Compound; Symmetry; Method; Plasmonic quality −ε1/ε2 at 633 nm
GaMnRu₂; Fm3̄m; ML-r2SCAN; 0.0